* SrLaSi3Pt [#19]: ML-r²SCAN reflectivity for light of wavelength 450 nm 44.5 %
* Y3Pd7Si4 [C2/m]: ML-r²SCAN reflectivity for light of wavelength 450 nm 47.3 %
* YIr3Sn [#189]: ML-r²SCAN reflectivity for light of wavelength 450 nm 55.0 %
* Hf5LaAl4 [#123]: ML-r²SCAN reflectivity for light of wavelength 450 nm 54.4 %
* Tm6Ni2Ge [#71]: ML-r²SCAN reflectivity for light of wavelength 450 nm 49.6 %
* MgAu2Sn6 [#12]: ML-r²SCAN reflectivity for light of wavelength 450 nm 68.1 %
* Pt3Zn2Al [P-3m1]: ML-r²SCAN reflectivity for light of wavelength 450 nm 41.4 %
* Ti6NbCrSb [R-3m]: ML-r²SCAN reflectivity for light of wavelength 450 nm 53.8 %
* La2AuGa [#123]: ML-r²SCAN reflectivity for light of wavelength 450 nm 58.9 %
* BaAu6Zn6 [#71]: ML-r²SCAN reflectivity for light of wavelength 450 nm 68.3 %
* Co20AlB14 [#225]: ML-r²SCAN reflectivity for light of wavelength 450 nm 46.4 %
* Y2RuZn [P4/mmm]: ML-r²SCAN reflectivity for light of wavelength 450 nm 44.8 %
* Mg5Ti [P-62m]: ML-r²SCAN reflectivity for light of wavelength 450 nm 71.3 %
* W5Ta5Mo2 [C2/m]: ML-r²SCAN reflectivity for light of wavelength 450 nm 52.3 %
* Ta2ReAs [#11]: ML-r²SCAN reflectivity for light of wavelength 450 nm 51.7 %
* TmP2 [#11]: ML-r²SCAN+rVV10 reflectivity for light of wavelength 450 nm 42.9 %
* Sc6SiSb2S3 [#12]: ML-r²SCAN reflectivity for light of wavelength 450 nm 37.8 %
* Mg5In4Sn2 [Pbam]: ML-r²SCAN reflectivity for light of wavelength 450 nm 81.0 %
* Sr2Pt2Zn [#71]: ML-r²SCAN reflectivity for light of wavelength 450 nm 39.6 %
* La2MgGe4Ga3 [P-4m2]: ML-r²SCAN reflectivity for light of wavelength 450 nm 59.0 %
* GdZr3Sc3ZnRh [P2/m]: ML-r²SCAN reflectivity for light of wavelength 450 nm 51.8 %
* BaTi8Zn3In2Bi6 [#156]: ML-r²SCAN+rVV10 reflectivity for light of wavelength 450 nm 46.6 %
* BaRhPtSn2 [#129]: ML-r²SCAN reflectivity for light of wavelength 450 nm 45.4 %
* Ti8TlAg3 [#123]: ML-r²SCAN reflectivity for light of wavelength 450 nm 57.4 %
* BaNi3Ge2 [P63/mmc]: ML-r²SCAN reflectivity for light of wavelength 450 nm 38.4 %
* Pt2Ca3Si7 [#189]: ML-r²SCAN reflectivity for light of wavelength 450 nm 46.9 %
* BaCaCo5Ni5 [P222]: ML-r²SCAN reflectivity for light of wavelength 450 nm 55.6 %
* BeNbAg27Sn3Au6 [P4/mmm]: ML-r²SCAN reflectivity for light of wavelength 450 nm 65.5 %
* ordered Hf0.5Ti0.5As0.5P0.5 [#187]: ML-r²SCAN reflectivity for light of wavelength 450 nm 44.8 %
* Mg3AuBi [#11]: ML-r²SCAN reflectivity for light of wavelength 450 nm 60.4 %
* Y4GaGeN [Cmcm]: ML-r²SCAN reflectivity for light of wavelength 450 nm 39.0 %
* Rb42Zn15CrGe14Pd7 [#139]: ML-r²SCAN reflectivity for light of wavelength 450 nm 37.0 %